Rough figures, taken from calculations and perturbed at random

With approximate HSE06, we obtain for the (N(O)–Mg(Al)) defect complex in rhombohedral lanthanum aluminate a complex binding energy (positive = bound) for Mg(Al)^{1-} + N(O)^{1-} ⇌ (Mg(Al)–N(O))^{2-} of 0.13 eV. Calculations on the (V(Si)–Sn(Si)) defect complex in diamond cubic silicon with approximate HSE06 yield a complex binding energy (positive = bound) for neutral defects of 1.05 eV. Calculations on Hf on Si's site next to a vacancy of O in alpha-quartz SiO2 [P3221] with approximate HSE06 yield a complex binding energy (positive = bound) for neutral defects of 0.09 eV. With approximate HSE06, we obtain for the (Nb(Ti)–Ga(Ti)) defect complex in rutile titanium dioxide [P42/mnm, tetragonal] (remark: sensitive to the host's soft mode) a complex binding energy (positive = bound) for Ga(Ti)^{1-} + Nb(Ti)^{1+} ⇌ (Ga(Ti)–Nb(Ti))^{0} of 0.39 eV. With approximate HSE06, we obtain for the (H(i)–Be(B)) defect complex in c-boron nitride a complex binding energy (positive = bound) for EF = Ev + Eg/2 of 2 eV. With approximate HSE06, we obtain for Al on Zr's site next to Sc on Zr's site in monoclinic ZrO2 [P21/c] (remark: the host may rearrange around Al_Zr–Sc_Zr(0); the host may rearrange around Al_Zr(+1); the host may rearrange around Sc_Zr(+1)) a complex binding energy (positive = bound) for Fermi level at the host's own trapped hole's level of 0.18 eV. With approximate HSE06, we obtain for Mg on Ga's site next to O on N's site in wurtzite GaN [P63mc] a complex binding energy (positive = bound) for p-type limit, EF = Ev of 1.04 eV. Calculations on the (Y(Hf)–Y(Hf)) defect complex in ordered Hf0.5Zr0.5O2 [Pc, monoclinic] (ordered arrangement of the alloy atoms) with approximate HSE06 yield a complex binding energy (positive = bound) for Y(Hf)^{1-} + Y(Hf)^{1-} ⇌ (Y(Hf)–Y(Hf))^{2-} of 0.04 eV. Calculations on the (O(As)–Be(Al)) defect complex in B3 aluminum arsenide with approximate HSE06 yield a complex binding energy (positive = bound) for neutral defects of 2.45 eV. Calculations on the (Sr(Hf)–N(O)) defect complex in HfO2 (hafnium oxide) [Pca21, orthorhombic] with approximate HSE06 yield a complex binding energy (positive = bound) for N(O)^{3+} + Sr(Hf)^{1-} ⇌ (N(O)–Sr(Hf))^{2+} of 1.75 eV. Calculations on Ga on Sn's site next to Y on Sn's site in α-SnO [P4/nmm] with approximate HSE06 yield a complex binding energy (positive = bound) for EF = Ev + Eg/2 of 0.54 eV. Calculations on the (Zr(La)–N(O)) defect complex in hexagonal lanthanum oxide with approximate HSE06 (remark: the host may rearrange around N_O–Zr_La(+5); N_O–Zr_La(+5) may not be converged; N_O(+4) may not be converged) yield a complex binding energy (positive = bound) for N(O)^{4+} + Zr(La)^{1+} ⇌ (N(O)–Zr(La))^{5+} of 0.39 eV. With approximate HSE06, we obtain for As on Ge's site next to interstitial O in diamond-cubic Ge [Fd-3m] a complex binding energy (positive = bound) for neutral defects of -0.28 eV. With approximate HSE06, we obtain for N on C's site next to P on Si's site in 3C-SiC [F-43m] a complex binding energy (positive = bound) for N(C)^{1+} + P(Si)^{1+} ⇌ (N(C)–P(Si))^{2+} of -1.1 eV. Calculations on the (H(i)–Se(S)) defect complex in molybdenite (molybdenum disulfide) [P63/mmc, hexagonal] with approximate HSE06 yield a complex binding energy (positive = bound) for EF = Ev + Eg/2 of -0.25 eV. Calculations on the (S(O)–C(O)) defect complex in β-gallium oxide with approximate HSE06 (remark: C_O–S_O(+4) may not be converged; the host may rearrange around C_O–S_O(+4)) yield a complex binding energy (positive = bound) for C(O)^{4+} + S(O)^{0} ⇌ (C(O)–S(O))^{4+} of -1.14 eV. Calculations on the (O(i)–O(i)) defect complex in corundum (alumina) with approximate HSE06 yield a complex binding energy (positive = bound) for EF = Ev + Eg/2 of 0.45 eV. Calculations on the (V(O)–Zn(Sn)) defect complex in rutile tin dioxide [P42/mnm, tetragonal] with approximate HSE06 yield a complex binding energy (positive = bound) for EF = Ev + Eg/2 of 2.7 eV. Calculations on the (H(i)–C(Si)) defect complex in zinc blende Si0.5Ge0.5 (ordered arrangement of the alloy atoms) with approximate HSE06 (remark: C_Si–H_i(+1) can rearrange into a lower defect; C_Si–H_i can rearrange into a lower defect; C_Si(0) can rearrange into a lower defect) yield a complex binding energy (positive = bound) for C(Si)^{0} + H(i)^{1+} ⇌ (C(Si)–H(i))^{1+} of 0.89 eV. With approximate HSE06, we obtain for the (Sn(In)–Be(Ga)) defect complex in CuAu-type In0.5Ga0.5As (ordered arrangement of the alloy atoms) (remark: Be_Ga–Sn_In(0) can rearrange into a lower defect) a complex binding energy (positive = bound) for neutral defects of 0.76 eV. Calculations on Sn on Ga's site next to interstitial F in InGaZnO4 [P2/m] (an ordered alloy) with approximate HSE06 (remark: F_i can rearrange into a lower defect) yield a complex binding energy (positive = bound) for Sn(Ga)^{1+} + F(i)^{0} ⇌ (Sn(Ga)–F(i))^{1+} of 0.92 eV. With approximate HSE06, we obtain for C on P's site next to Cd on In's site in zinc-blende InP [F-43m] (remark: C_P–Cd_In can rearrange into a lower defect) a complex binding energy (positive = bound) for neutral defects of 0.03 eV. Calculations on the (N(C)–N(C)) defect complex in cubic diamond (carbon) with approximate HSE06 yield a complex binding energy (positive = bound) for n-type limit, EF = Ec of 1.82 eV. With approximate HSE06, we obtain for Be on Ga's site next to a vacancy of Ga in zinc-blende GaSb [F-43m] a complex binding energy (positive = bound) for n-type limit, EF = Ec of -0.55 eV.